Estimates, from a fitted model

One useful number: HgH has an ML-estimated elastic stiffness constant C33 of 30.3 GPa.